ML-DFT-r2SCAN gives orthorhombic La$_2$Y$_3$Ag$_3$ (Immm) a shear modulus G of 22.5 GPa.

ML-DFT-PBEsol gives cubic AgZnP (F$\bar{4}$3m) a bulk modulus of 92 GPa.

ML-DFT-r2SCAN gives monoclinic Hf$_4$NiAuP$_2$ (Pm) a shear modulus G of 89 GPa.

ML-r²SCAN+rVV10 gives rhombohedral Fr$_3$Zr$_7$BCl$_{20}$ (R$\bar{3}$c) a hole effective mass of 6.6 m_0.